Estimated by a model fitted to DFT

{"compound": "cubic Li(110)/tetragonal YSi₂(103) stack", "method": "surrogate r2SCAN+rVV10", "W_sep [J m⁻²]": 1.7}
{"compound": "hexagonal MgB₂(101̄1)/trigonal Te(101̄0) stack", "method": "surrogate r2SCAN+rVV10", "remark": "this method failed a lab check: work of separation", "W_sep [J m⁻²]": 1.4}
{"compound": "hexagonal LaGa₂(101̄2)/tetragonal NbIr(110) stack", "method": "surrogate r2SCAN+rVV10", "W_sep [J m⁻²]": 3.1}
{"compound": "cubic LaNi₂(111)/orthorhombic YGe(010) stack", "method": "surrogate r2SCAN+rVV10", "W_sep [J m⁻²]": 2}
{"compound": "cubic Pt(100)/monoclinic Sr₂Ru₃O₁₀(100) stack", "method": "surrogate r2SCAN+rVV10", "W_sep [J m⁻²]": 1.5}
{"compound": "tetragonal Ta₂B(101)/tetragonal Y₂BiO₂(101) stack", "method": "surrogate r2SCAN+rVV10", "W_sep [J m⁻²]": 2.2}
{"compound": "cubic LuPd(110)/cubic BaF₂(111) stack", "method": "surrogate r2SCAN+rVV10", "remark": "this method failed a lab check: work of separation", "W_sep [J m⁻²]": 0.9}
{"compound": "tetragonal Hf₂Ge(112)/cubic Rh(111) stack", "method": "surrogate r2SCAN+rVV10", "W_sep [J m⁻²]": 4.9}
{"compound": "W(110) on NiSi2(110) (fluorite structure)", "method": "surrogate r2SCAN+rVV10", "remark": "this method has passed no lab check, and failed one on pairs that react", "W_sep [J m⁻²]": 4.4}
{"compound": "interface between Al(001) and Sc-terminated ScB₂(112̄1)", "method": "surrogate r2SCAN+rVV10", "remark": "this method has passed no lab check, and failed one on pairs that react", "W_sep [J m⁻²]": 2.1}
{"compound": "cubic PaN(111)/cubic BaSnO₃(100) stack", "method": "surrogate r2SCAN+rVV10", "remark": "this method failed a lab check: work of separation", "W_sep [J m⁻²]": 5.1}
{"compound": "trigonal Co₂AlSi₂(0001)/cubic K₂PtCl₆(110) stack", "method": "surrogate r2SCAN+rVV10", "remark": "this method failed a lab check: work of separation", "W_sep [J m⁻²]": 0.4}
{"compound": "interface between TiAl(101) and NbC(110)", "method": "surrogate r2SCAN+rVV10", "remark": "this method has passed no lab check, and failed one on pairs that react", "W_sep [J m⁻²]": 4.1}
{"compound": "orthorhombic PtGe₂(110)/cubic YbHg(110) stack", "method": "surrogate r2SCAN+rVV10", "W_sep [J m⁻²]": 2}
{"compound": "orthorhombic CrB₄(100)/orthorhombic Na₂S₅(110) stack", "method": "surrogate r2SCAN+rVV10", "remark": "this method failed a lab check: work of separation", "W_sep [J m⁻²]": 2.6}
{"compound": "cubic YbHg(110)/cubic NiMnSb(110) stack", "method": "surrogate r2SCAN+rVV10", "W_sep [J m⁻²]": 2}